# Machine-learning estimates for known or invented materials (not calculations)

CrAu8Zn2 (C2/m) | ML-DFT (r2SCAN) | imaginary part of the dielectric constant due to interband transitions at 1 eV: 45.8
Si5NPd2 (Pbam) | ML-DFT (r2SCAN) | imaginary part of the dielectric constant due to interband transitions at 1 eV: 26.9
SrLa2Sb2 (P4/mbm) | ML-r2SCAN+rVV10 | imaginary part of the dielectric constant due to interband transitions at 1 eV: 14.6
Y6Ag2Pt6Rh2Au3 (P4/mmm) | ML-DFT (r2SCAN) | imaginary part of the dielectric constant due to interband transitions at 1 eV: 33.6
Sr2PdGe (Amm2) | ML-DFT (r2SCAN) | imaginary part of the dielectric constant due to interband transitions at 1 eV: 11.0
SrY9Fe10Ge18 (P1) | ML-DFT (r2SCAN) | imaginary part of the dielectric constant due to interband transitions at 1 eV: 27.5
La3NiIn3Sn2 (P-62m) | ML-DFT (r2SCAN) | imaginary part of the dielectric constant due to interband transitions at 1 eV: 26.2
PdSc2In6 (P2/m) | ML-DFT (r2SCAN) | imaginary part of the dielectric constant due to interband transitions at 1 eV: 43.8
Y4Mg2Zn6Cu3Ag3 (I4mm) | ML-DFT (r2SCAN) | imaginary part of the dielectric constant due to interband transitions at 1 eV: 34.5
CuAmORu (P4/nmm) | ML-DFT (r2SCAN) | imaginary part of the dielectric constant due to interband transitions at 1 eV: 27.0
Cu3SeS2 (Cmcm) | ML-DFT (r2SCAN) | imaginary part of the dielectric constant due to interband transitions at 1 eV: 5.24
ZrPdCuRh (F-43m) | ML-DFT (r2SCAN) | imaginary part of the dielectric constant due to interband transitions at 1 eV: 36.3
AgZnAl2 (R-3m) | ML-DFT (r2SCAN) | imaginary part of the dielectric constant due to interband transitions at 1 eV: 57
Ag3Fe (Cmcm) | ML-DFT (r2SCAN) | imaginary part of the dielectric constant due to interband transitions at 1 eV: 42.7
Rh3AgIn4 (P4/mmm) | ML-DFT (r2SCAN) | imaginary part of the dielectric constant due to interband transitions at 1 eV: 28.0
LaCd3 (P63/mmc) | ML-DFT (r2SCAN) | imaginary part of the dielectric constant due to interband transitions at 1 eV: 42.3
Zr4Pt5 (I4/mmm) | ML-DFT (r2SCAN) | imaginary part of the dielectric constant due to interband transitions at 1 eV: 29.1
PtGa2 (C2/m) | ML-DFT (r2SCAN) | imaginary part of the dielectric constant due to interband transitions at 1 eV: 31.7
Na2AcCe4Np2Cu6O8 (P4mm) | ML-DFT (r2SCAN) | imaginary part of the dielectric constant due to interband transitions at 1 eV: 13.3
YMg4Ga5 (P4/mmm) | ML-DFT (r2SCAN) | imaginary part of the dielectric constant due to interband transitions at 1 eV: 46.5
La3Zn3Mn4 (I-43d) | ML-r2SCAN+rVV10 | imaginary part of the dielectric constant due to interband transitions at 1 eV: 43.7
In4Al5 (I4/mmm) | ML-DFT (r2SCAN) | imaginary part of the dielectric constant due to interband transitions at 1 eV: 62
FePuOCl (C2/m) | ML-DFT (r2SCAN) | imaginary part of the dielectric constant due to interband transitions at 1 eV: 7.1
Pt5SiSb (P4/mmm) | ML-DFT (r2SCAN) | imaginary part of the dielectric constant due to interband transitions at 1 eV: 28.8